Estimated by a model fitted to DFT

According to estimated DFT-HSE06, Hf on B's site next to interstitial H in BN (F-43m) (remark: shallow levels aren't counted) has a trap level Et − Ev (+2/0) of 2.8 eV.
According to estimated DFT-r2SCAN, C-vacancy-assisted migration of C-site Cr in 3C-SiC (No. 216) (charge state +1) has a migration barrier of 5.63 eV.
According to ML-DFT-HSE06, Ta on Hf's site next to Ti on Hf's site in HfO2 (Pca21) has an E_bind (positive = bound) for Fermi level in the middle of the gap of 0.15 eV.
According to estimated DFT-HSE06, the B(Si)-Hf(Si) associate in quartz (SiO2) (No. 154) has an E_bind (positive = bound) for (B(Si)-Hf(Si))• from B(Si)• + Hf(Si)× of 0.59 eV.